At the ML-HSE level, Mg2Sn2AsP3(100) surface [C2, no. 5] (from the bulk band edges) shows an IP of 5.85 eV.

According to ML-r²SCAN, the (10-1) surface of AgSCN [C2/c] (from the bulk band edges) has an IP of 5.90 eV.

At the ML-HSE level, the (100) surface of NaAcP2S6 [P-1] (from the bulk band edges) shows an IP of 6.62 eV.

According to ML-r2SCAN+rVV10, C14H20Cl2N2Na2O7S2(10-1) surface [C2, no. 5] (from the bulk band edges) has an IP of 5.76 eV.

According to ML-HSE, TcSbO2Br8(001) surface [P21/c, no. 14] (from the bulk band edges) has an IP of 7.67 eV.

According to ML-r²SCAN, LaYNpN4(010) surface [Pbam, no. 55] (from the bulk band edges) has an IP of 3.01 eV.

According to ML-r2SCAN+U+rVV10, LiBe2FeBr8(40-1) surface [Cm, no. 8] (from the bulk band edges) has an IP of 7.54 eV.

At the ML-HSE level, BaSr2CaSe4(001) surface [P2/m, no. 10] (from the bulk band edges) shows an IP of 4.01 eV.